Machine-learning estimates (not first-principles results)

Compound  Symmetry  System  Functional  Result
Ga$_3$In$_3$Co  R$\bar{3}$, no. 148  -  ML-r2SCAN  mean imaginary part of the interband dielectric function from 800 to 2500 nm 64.2
MgPdSr$_2$Si$_2$  Cmc2$_1$, no. 36  -  ML-r2SCAN  Pugh ratio (K/G) 1.77
PrMg3As3  R-3  -  ML-r2SCAN shifted to the HSE06 gap  index of refraction along c at a wavelength of 589 nm 3.79
Zn$_2$InYO$_6$  R3, no. 146  -  ML-r2SCAN  density of states effective mass of holes 7.7 m_e
WB(001)/TiSi(110) interface  -  -  ML-r2SCAN+rVV10  ΔΦ (film relative to the substrate) 0.58 eV
Ga$_3$RbAsP$_3$  R32, no. 155  -  ML-r2SCAN  reflectance in the transparent region below the gap 0.244
Ga$_6$Cu$_4$Sr  P$\bar{6}$m2, no. 187  -  ML-r2SCAN  mean imaginary part of the interband dielectric function from 800 to 2500 nm 70.5
YSeF  P21/m  -  ML-r2SCAN  longitudinal speed of sound 4.68 km s⁻¹
Nb$_2$Pb$_2$Sr$_7$O$_6$  C2, no. 5  -  ML-r2SCAN  cohesive energy of the solid 5.00 eV atom⁻¹
MnTaSi$_2$  P4$_2$/m, no. 84  -  ML-r2SCAN  λ × ρ$_0$ 37.5 ×10⁻¹⁶ Ω m²
Al$_2$Mg$_3$Y$_2$  Cmmm, no. 65  -  ML-r2SCAN  spectral extent of optical hyperbolicity 0.000 eV
C10H12CuN4O4  P21/c  -  ML-r2SCAN+rVV10  m*$_{DOS}$ (electrons) 15.5 m_e
GaAuZr  P6$_3$/mmc, no. 194  neutral Va$_{Au}$, μ_Au at the Au-rich limit  ML-r2SCAN  energy of formation with atoms fixed at their unrelaxed positions 2.15 eV
AgCu$_3$Fe$_6$Mg$_4$  P$\bar{1}$, no. 2  -  ML-r2SCAN  unscreened free-carrier plasma energy ħω_p 4.38 eV
InSrBaSbO$_6$  F$\bar{4}$3m, no. 216  -  ML-r2SCAN shifted to the HSE06 gap  ν$_d$ 30.6
Zr5Mn4Ga5Fe6  I-4  -  ML-r2SCAN  absolute value of the spin polarization at E$_F$ 6.5 %